Estimates, from a fitted model

# ML-estimated characteristic Debye temperature [kelvin]; ML-estimated atomic volume [Å^3]; ML-estimated fusion temperature [K]; ML-estimated elastic modulus E [GPa]
Ta3Ca7: 198, 32.5, 1208, 39.4
W3Ge: 411, 15.20, 2570, 374
Pb4Yb4In2S13: 216, 23.9, 1390, 69
BeSr2B3HO8: 477, 10.66, 1329, 105
Pm-3m SnN: 359, 14.37, 1222, 187
Bi2PdTe: 155, 26.7, 847, 55
Sn0.81In0.19Te: 185, 31.6, 925, 54
La1.95Nd0.05IrIn8: 213, 24.8, 1420, 88
Ru3GaGd9Se2O27: 381, 12.68, 1741, 148
YSiRh: 364, 17.84, 2021, 172
TmFe4Si6Ag9: 317, 15.62, 1181, 135
P6_3/mmc SrSbPd: 219, 26.6, 1409, 68
P-3c1 EuH3: 333, 11.52, 960, 70
V3B: 648, 11.31, 2221, 333
CaNi1.97As1.2Mg0.8: 300, 17.12, 1304, 103
CaMgNi2: 321, 18.18, 1043, 77
Cu3CoMn3Sr3Ge10: 329, 18.35, 1158, 118
EuBRu3: 292, 14.87, 1818, 192
TiZrV: 233, 18.31, 1600, 73
MgZrNb2Sb2: 308, 20.3, 1788, 162
Co0.6Ni0.4Rh2O4: 389, 10.75, 1684, 154
GdCPt: 277, 16.75, 2033, 155
Ir2SrSi2: 329, 17.48, 2162, 211
Pnma NbCoSi: 561, 13.45, 2133, 331